| formula | symmetry | case | theory | isotope-pure lattice thermal conductivity (LTC) [W/(m K)] |
|---|---|---|---|---|
| tetragonal MgGeN2 | I-42d, No. 122 | at 300 K | ML-r²SCAN | 76 |